Compound & Functional & Interfacial energy σ [J/m2] \\
\hline
ScSe on CdS(000-1) & ML-DFT-r2SCAN & -1.30 \\
PdAs$_2$–CdTe(001) interface & ML-DFT-r2SCAN & 0.87 \\
Hf$_3$Rh$_5$–O-terminated diamond(111) interface & ML-DFT-r2SCAN & -4.58 \\
ZrBi–AlGaN$_2$(000$\bar{1}$) interface & ML-DFT-r2SCAN & 0.48 \\
CaMg$_2$–GaAs(110) interface & ML-DFT-r2SCAN & -1.09 \\
YRh–InAs(100) interface & ML-DFT-r2SCAN & -0.38 \\
Zr–AlGaN$_2$(000$\bar{1}$) interface & ML-DFT-r2SCAN & -3.09 \\
Hf$_5$Si$_3$–AlN(000$\bar{1}$) interface & ML-DFT-r2SCAN & 2.18 \\
CaBi$_2$–GaN(10$\bar{1}$0) interface & ML-DFT-r2SCAN & 0.60 \\
MoB on H-terminated diamond(001) & ML-DFT-r2SCAN & 3.20 \\
VSi$_2$–diamond(100) interface & ML-DFT-r2SCAN & 4.27 \\
LaCu$_2$–AlSb(110) interface & ML-DFT-r2SCAN & -0.69 \\
FeB$_4$–AlP(001) interface & ML-DFT-r2SCAN & 1.81 \\
CoGa–diamond(111) interface & ML-DFT-r2SCAN & 3.21 \\
RhSn$_2$–4H-SiC(0001) interface & ML-DFT-r2SCAN & 1.48 \\
W–6H-SiC(000$\bar{1}$) interface & ML-DFT-r2SCAN & 2.46 \\
Zr$_5$Ge$_3$–β-Ga$_2$O$_3$(100) interface & ML-DFT-r2SCAN & -2.32 \\
ScSi–N-terminated diamond(100) interface & ML-DFT-r2SCAN & 1.35 \\
TiPt$_8$–AlAs(001) interface & ML-DFT-r2SCAN & -0.35 \\
PtBi on ZnS(001) & ML-DFT-r2SCAN & 0.85 \\
PdH–Cd$_2$SeTe(001) interface & ML-DFT-r2SCAN & 0.23 \\
LaZn$_4$–ZnS(110) interface & ML-DFT-r2SCAN & -0.30 \\
AuCu$_3$–CdTe(110) interface & ML-DFT-r2SCAN & 0.87 \\